# A fitted model's guesses (not simulated directly)

ML-DFT (r2SCAN) run on cubic ScAgSn (F4̄3m), (110) surface finished: workfunction = 4.16 eV
ML-DFT (r2SCAN) run on trigonal Re₄Ga₂C₃ (P3̄m1), (011̄2) surface finished: workfunction = 4.74 eV
ML-DFT (r2SCAN) run on tetragonal HfCuGeAs (P4/nmm), (113) surface finished: workfunction = 4.41 eV
ML-r²SCAN+rVV10 run on monoclinic Na₆CuBa₂ (C2/m), (001) surface finished: workfunction = 2.65 eV
ML-DFT (r2SCAN) run on orthorhombic GaNi₁₀Pt₈ (Cmmm), (001) surface finished: workfunction = 4.92 eV
ML-DFT (r2SCAN) run on monoclinic Ca₃Ga₂Ge₄ (C2/m), (100) surface finished: workfunction = 3.12 eV
ML-DFT (r2SCAN) run on ScPt3B (P4/nmm), (110) surface finished: workfunction = 4.60 eV
ML-DFT (r2SCAN) run on rhombohedral InGaBiSb (R3m), (022̄1) surface finished: workfunction = 4.34 eV
ML-DFT (r2SCAN) run on Ni3Co2Sb3 (P21/m), (10-2) surface finished: workfunction = 4.57 eV
ML-r²SCAN+rVV10 run on orthorhombic Zr₂RhPt (Amm2), (122) surface finished: workfunction = 4.04 eV
ML-DFT (r2SCAN) run on Ca2Pt (Pnma), (010) surface finished: workfunction = 2.88 eV
ML-DFT (r2SCAN) run on SrAl2Sn2 (P-3m1), (0001) surface finished: workfunction = 4.19 eV
ML-DFT (r2SCAN) run on trigonal Ba₆PtN (P3̄1m), (21̄1̄1) surface finished: workfunction = 2.36 eV
ML-DFT (PBEsol) run on tetragonal Y₄AlNbS₄ (I4/m), (100) surface finished: workfunction = 3.22 eV
ML-DFT (r2SCAN) run on orthorhombic MgPd₂In (Pmma), (101) surface finished: workfunction = 4.05 eV
ML-DFT (r2SCAN) run on Mo3Ca (Pm-3n), (221) surface finished: workfunction = 3.04 eV